# Learned estimates of DFT results for real and hypothetical materials (not first-principles results)

With ML-r²SCAN, we obtain for a neutral missing oxygen atom (V_O) in YZr3ON3 in Pm-3m, cubic (O-rich limit) a formation energy of 5.62 eV. With ML-r²SCAN, we obtain for a neutral missing molybdenum atom (V_Mo) in FeMo3Pt3Au in Cmcm, orthorhombic (Mo-rich limit) a formation energy of 1.78 eV.